Ag3Sc(AsS4)2 (space group C2/m)
functional: ML-r2SCAN
electron effective mass m_n* (density of states): 0.71 m_0

CuAlSe₂(103) (I-42d) covered by CuInSe₂(110) (I-42d)
functional: ML-r2SCAN+rVV10
shortest film–substrate distance: 2.35 Å

P6/mmm BaAg5(10-10) on I4/mcm SrS2(112)
functional: ML-r2SCAN+rVV10 with HSE06 band edges
remark: this method failed a lab check
Schottky barrier height for holes: 1.37 eV

Co4NiMn (space group Pmmm)
functional: ML-r2SCAN
reflectance at a wavelength of 450 nm: 57.8 %

ordered K₃In₀.₇₅Ga₀.₂₅As₂ (space group I-4)
functional: ML-r2SCAN
stiffness coefficient c12: 13 GPa

Cs2PbIBrCl2 (space group I4mm)
functional: ML-r2SCAN + spin-orbit coupling
conduction-band spin-splitting constant α: 0.2508 eV Å

BeZnP4 (space group P212121)
functional: ML-r2SCAN + spin-orbit coupling
electronic band gap at the r2SCAN+SOC level: 1.45 eV

dicalcium germanide (space group Fm-3m)
functional: ML-r2SCAN
stiffness coefficient c12: 16 GPa

Ti₃Te₂ (space group Cmcm)
functional: ML-r2SCAN+rVV10
cell volume per atom: 21.8 Å^3/atom

MnIrGeO₆ (space group P4₂nm)
functional: ML-r2SCAN+U
Poisson ratio: 0.292

Ba₂CaTe₃ (space group P-3m1), As substituting for Te, in the growth that favours it most
functional: ML-r2SCAN+rVV10 with HSE06 band edges
remark: further charges may be stable
formation energy in the 0 charge state with the Fermi level at the valence band maximum: 1.11 eV

Y3Al5ZnFe2Ag2 (space group Cm)
functional: ML-r2SCAN
mean imaginary dielectric constant ε₂ due to interband transitions at wavelengths of 800 to 2500 nm: 38.9